- Hf22.5Ba16.3O61.2 glass: ML-r²SCAN+rVV10 (remark: a learned potential made the glass) mass density 7.3 g/cc
- amorphous Sr51Zr49 oxynitride with 17% N: ML-r²SCAN+rVV10 (remark: a learned potential made the glass) mass density 4.8 g/cc
- Te23.7Zr9.7O66.7 glass: ML-r²SCAN+rVV10 (remark: a learned potential made the glass) mass density 5.3 g/cc
- amorphous As33Sb12Si55: ML-r²SCAN+rVV10 (remark: a learned potential made the glass) mass density 4.0 g/cc
- amorphous Cu45Ge33Zr22 oxide: ML-r²SCAN+rVV10 (remark: a learned potential made the glass) mass density 5.1 g/cc
- Hf20.4Zr6.7Al3.7Ta2.7O66.5 glass: ML-r²SCAN+rVV10 (remark: a learned potential made the glass) mass density 8.1 g/cc
- Sn24.7Si5.6Zn4.5O65.2 glass: ML-r²SCAN+rVV10 (remark: a learned potential made the glass) mass density 5.8 g/cc
- amorphous Zn79Ga21 oxide: ML-r²SCAN+rVV10 (remark: a learned potential made the glass) mass density 5.4 g/cc
- Te18.4Pb17.1Ba5.3O59.2 glass: ML-r²SCAN+rVV10 (remark: a learned potential made the glass) mass density 6.6 g/cc
- Ti14.1Zr10.9W6.2O68.8 glass: ML-r²SCAN+rVV10 (remark: a learned potential made the glass) mass density 5.1 g/cc
- W24.1Ba1.8O74.1 glass: ML-r²SCAN+rVV10 (remark: a learned potential made the glass) mass density 5.4 g/cc
- Ta–O–N glass (32 at.% Ta, 44.2 at.% O and 23.8 at.% N): ML-r²SCAN+rVV10 (remark: a learned potential made the glass) mass density 8.6 g/cc
- Zr31.5Zn2.7O65.8 glass: ML-r²SCAN+rVV10 (remark: a learned potential made the glass) mass density 5.5 g/cc
- amorphous N73La27 oxynitride with 20% N: ML-r²SCAN+rVV10 (remark: a learned potential made the glass) mass density 4.4 g/cc
- K35.7Mg16.7La5.2O42.4 glass: ML-r²SCAN+rVV10 (remark: a learned potential made the glass) mass density 3.3 g/cc
- amorphous In75Sn19Zn6 oxide: ML-r²SCAN+rVV10 (remark: a learned potential made the glass) mass density 6.8 g/cc